Estimated by a model fitted to DFT

- hexagonal SrPd5 (10-10)/tetragonal Pt2Si (101) interface: surrogate r2SCAN+rVV10 W_sep 3.09 J/m^2
- monoclinic BiO2 (100)/orthorhombic LaGaO3 (100) interface: surrogate r2SCAN+rVV10 W_sep 0.85 J/m^2
- D03-ordered Fe3Al (110)/body-centered cubic Ta (110) interface: surrogate r2SCAN+rVV10 W_sep 4.68 J/m^2
- Fm-3m VN(100) on P4/mmm MnIr(112): surrogate r2SCAN+rVV10 W_sep 2.79 J/m^2
- cubic TaN (100)/trigonal SrMg2As2 (0001) interface: surrogate r2SCAN+rVV10 (remark: this method failed a lab check: work of separation) W_sep 1.22 J/m^2
- CoAl(110) on Ta2O5(111) (B-type pentoxide structure): surrogate r2SCAN+rVV10 (remark: this method failed a lab check: a work of adhesion's change between two substrates) W_sep 1.29 J/m^2
- Pd(111) on Ta-ended TaN(0001) (tungsten carbide structure): surrogate r2SCAN+rVV10 (remark: this method has passed no lab check, and failed one on pairs that react) W_sep 5.66 J/m^2
- P2/c InNbO4(010) on Pbcn CaNb2O6(010): surrogate r2SCAN+rVV10 W_sep 2.17 J/m^2
- hexagonal NbN (10-10)/tetragonal MoO2 (101) interface: surrogate r2SCAN+rVV10 W_sep 1.96 J/m^2
- A15 Nb3Au (110)/tetragonal AlInAs2 (100) [zincblende (110)] interface: surrogate r2SCAN+rVV10 (remark: this method failed a lab check: work of separation) W_sep 2.78 J/m^2
- orthorhombic YGe3 (010)/cubic BP (100) interface: surrogate r2SCAN+rVV10 (remark: this method failed a lab check: work of separation) W_sep 2.43 J/m^2
- monoclinic MoO2 (010)/bcc Cr (100) interface: surrogate r2SCAN+rVV10 W_sep 2.37 J/m^2